Rough figures, taken from calculations and perturbed at random

approximate HSE06 gives C substituting for O beside a C atom occupying an O site in bixbyite In2O3 (Ia-3) (remark: C_O–C_O(+6) may not be converged; the host may rearrange around C_O(+4); a level of C_O–C_O may be missing) a fixed-charge binding energy for C_O(+2) + C_O(+4) → C_O–C_O(+6) of -0.76 eV. approximate HSE06 predicts that O on As's site next to a vacancy of Al in zinc-blende AlAs (remark: v_Al can rearrange into a lower defect) has an energy released by the reaction O_As(+1) + v_Al(-2) → O_As–v_Al(-1) of 2.36 eV. approximate HSE06 predicts that a complex of a vacant Ga site and an extra, interstitial H atom in crystalline InGaZnO4, with Ga and Zn ordered in rows (remark: the host may rearrange around v_Ga(0); v_Ga can rearrange into a lower defect) has a binding energy (Fermi level at mid-gap) of 2.17 eV. approximate HSE06 gives one Zr atom in place of a host Al atom adjacent to one Si atom in place of a host Al atom in wurtzite AlN (P63mc) (remark: the host may rearrange around Si_Al–Zr_Al(-1)) a binding energy (positive if they attract) (Si_Al(+1) + Zr_Al(-1) + e⁻ → Si_Al–Zr_Al(-1)) of 1.26 eV. approximate HSE06 predicts that a single H interstitial adjacent to the H interstitial in 4H-SiC has a fixed-charge binding energy for H_i(-1) + H_i(+1) → H_i–H_i(0) of 1.75 eV. approximate HSE06 predicts that the first-neighbour pair formed by Ca on the Zr sublattice and the Ti-on-Zr substitution in monoclinic ZrO2 has a location of ε(-2/-3) above the valence band edge of 4.13 eV. approximate HSE06 predicts that the first-neighbour pair formed by F at a site normally held by O and Mg substituting for Si in α-quartz SiO2 has a E(0/-1) − E_VBM of 2.43 eV. approximate HSE06 gives Be in place of one B atom paired with a Si_B substitution in h-BN (P63/mmc) (remark: Be_B–Si_B(-2) may not be converged) a binding energy (positive if they attract) (Be_B(-1) + Si_B(-1) → Be_B–Si_B(-2)) of 0.25 eV. approximate r2SCAN predicts that Ru_int(0) in BAs (zinc-blende, unpaired electrons: 2) has an energy barrier for diffusion (excluding formation) (in all three dimensions) of 2.27 eV. approximate HSE06 gives an Al_Hf substitution next to substitutional Si on the Hf sublattice in ferroelectric orthorhombic HfO2 (remark: the host may rearrange around Al_Hf–Si_Hf(+1)) a transition level for +1/0 relative to the VBM of 1.06 eV. approximate r2SCAN gives interstitial F in TaC (Fm-3m) (rock-salt) an activation energy for migration (in all three dimensions) of 1.12 eV. approximate HSE06 gives a C atom occupying a Ge site paired with a H_i interstitial in diamond-cubic Ge a binding energy evaluated at the conduction band's bottom of 1.45 eV. approximate HSE06 gives a nearest-neighbor pair of a hydrogen atom at an interstitial site and hafnium in place of one germanium atom in α-quartz GeO2 a defect-pair binding energy for Hf_Ge(0) + H_i(+1) → Hf_Ge–H_i(+1) of 0.26 eV. approximate HSE06 predicts that Si at a site normally held by N with one H atom in an interstitial position as its nearest neighbour in beta-Si3N4 (P63/m) has a +2/0 thermodynamic level below the CBM of 3.99 eV. approximate HSE06 predicts that Zn on Al's site next to a vacancy of Al in α-Al2O3 (remark: Zn_Al–v_Al(-4) may not be converged; Zn_Al–v_Al can rearrange into a lower defect) has a ε(-3/-4) − E_V of 2.46 eV. approximate HSE06 predicts that Mg on Hf's site next to W on Hf's site in HfZrO4 (Pc) (an ordered alloy) (remark: some electrons of Mg_Hf–W_Hf(-5) may be the host's own; Mg_Hf–W_Hf(-5) may not be converged; some electrons of Mg_Hf–W_Hf(-6) may be the host's own; Mg_Hf–W_Hf(-6) may not be converged) has a -5/-6 level below the conduction band minimum of -0.17 eV.